ML-HSEsol predicts that orthorhombic Rb2 Te3 (space group #62) has an estimated band gap of 1.31 eV.

ML-r²SCAN+rVV10 predicts that amorphous lanthanum zirconium aluminum hafnium oxynitride (Zr/(La+Zr+Al+Hf) = 0.26, Al/(La+Zr+Al+Hf) = 0.23, Hf/(La+Zr+Al+Hf) = 0.18, N/(N+O) = 0.27) (remark: a learned potential made the glass) has a formation energy of -3.03 eV/atom.

ML-r2SCAN meta-GGA gives tetragonal ordered ZnCo$_2$Si$_{0.875}$Sn$_{0.125}$N$_4$ (space group #115) a bulk modulus of 221 GPa.

ML-r²SCAN+rVV10 predicts that a-In$_{0.11}$Sb$_{0.22}$Se$_{0.67}$ (remark: a learned potential made the glass) has a formation energy of -0.23 eV/atom.

ML-r²SCAN+rVV10 gives a-Zn$_{0.43}$In$_{0.24}$Se$_{0.33}$ (remark: a learned potential made the glass) a Young's modulus of 46.7 GPa.

ML-r2SCAN meta-GGA gives tetragonal ordered Hf$_{0.5}$Zr$_{0.5}$Nb$_2$Mn (space group #115) an estimated band gap of 0.00 eV.

ML-r2SCAN meta-GGA gives orthorhombic C7 N2 Sc2 Si7 (space group #36) an electronic permittivity by r2SCAN of 7.41.

ML-r²SCAN+rVV10 predicts that monoclinic B14 Be14 Ca5 O43 Y2 (space group #12) has a shear modulus of 89 GPa.

ML-r2SCAN meta-GGA gives a neutral Rh monovacancy ($\mathrm{V_{Rh}}$) in tetragonal B2 In1 Rh5 Sc2 (space group #127) (Rh-rich regime) a defect formation energy of 2.30 eV.

ML-r2SCAN meta-GGA gives the (120) surface of tetragonal ordered In$_{0.2}$Ga$_{0.8}$Sb (space group #82) an ionization potential of 4.68 eV.

ML-r²SCAN with HSE06's shift gives amorphous Al93Mg7 oxynitride with 52% N (remark: a learned potential made the glass; this method failed a lab check) an estimated Tauc gap of 4.03 eV.

ML-r²SCAN+rVV10 gives rhombohedral Cl6 Li1 Rb3 Sr1 (space group #167) a bulk modulus of 20.8 GPa.